Formula; Space group; Method; Interband ε2 at 5 eV
monoclinic manganese palladium telluride (MnPd₈Te₂); C2/m; ML-r²SCAN; 5.83
tetragonal intermetallic HfTi₄Cu; P4/mmm; ML-r²SCAN; 7.94
tetragonal intermetallic ScTi₂In₄; I4/mmm; ML-r²SCAN; 11.9
tetragonal magnesium iridium antimonide (MgIr₂Sb); I4/mmm; ML-r²SCAN; 9.0
orthorhombic Ga₆Sr₃Si₄Ge₂; Pmn2₁; ML-r²SCAN; 7.49
Hf6Ga3C2N; C2/m; ML-r²SCAN; 8.27
orthorhombic intermetallic Sr₈In₃Au₂; Cmmm; ML-r²SCAN; 3.75
CrNi14Zn; P4/mmm; ML-r²SCAN; 5.38